* Nb₆IrAg(210) slab (Pm3̄): ML-r²SCAN work function 4.11 eV
* TaNb2Bi (P4/nmm), (112) surface: ML-r2SCAN+rVV10 work function 4.12 eV
* Ni5PdTe12 (C2/m), (100) surface: ML-r2SCAN+rVV10 work function 4.88 eV
* Zr₃Ir₂S₂(0001) slab (P6₃/mmc): ML-r²SCAN work function 4.86 eV